Estimates, from a fitted model

For each compound: ML-estimated thermal conductivity [W/(cm K)]; ML-estimated volume per atom [Å³ per atom]; ML-estimated formation enthalpy [eV/atom]
CrIO: 0.058, 20.4, -1.5
Fe3Si2Se6: 0.0268, 21.2, -0.49
BaAl2GeTe6: 0.0060, 33.5, -0.76
Be0.15Zn0.85SnAs2: 0.0344, 24.6, -0.24
RbCs2P: 0.0055, 40.4, -0.38
Mn3Se4Cl: 0.0125, 23.0, -0.77
Y(Si2Ce)4: 0.058, 20.9, -0.75
Cs0.25Li0.75F: 0.0147, 13.89, -3.1